At the ML-r2SCAN+rVV10 level, amorphous Si85W8Al7 oxide (remark: a learned potential made the glass) shows a formation energy E_f of -2.90 eV atom⁻¹.

At the ML-r²SCAN level, tetragonal Nb4Ir5 (I4/mmm, tetragonal) shows a plasma frequency of 4.00 eV.

According to ML-r²SCAN, tetragonal SrNbO3 (I4/mcm, tetragonal) has a G-modulus of 82 GPa.

At the ML-r2SCAN+rVV10 level, a film of Co2MnGe (110) on Mg2GeO4 (110) (remark: this method failed a lab check) shows a work of interfacial separation of 1.73 J/m^2.

According to ML-r2SCANh, trigonal RbTiIO6 (P312, trigonal) has a static ε_r of 9.1.

At the ML-r2SCAN+rVV10, quasi-harmonic to first order level, rhombohedral NaLiGe (R-3m, rhombohedral) shows an average linear CTE at 300 K (r2SCAN) of 30.4 ppm/K.

According to ML-r²SCAN, orthorhombic CrOsAg (Imma, orthorhombic) has a predicted energy band gap of 0.00 eV.

According to ML-HSE06, Li_Zn in tetragonal Zn2SnGeAs4 (I-4, tetragonal) (remark: further charges may be stable) has a (0/-) acceptor level above the valence band of 0.02 eV.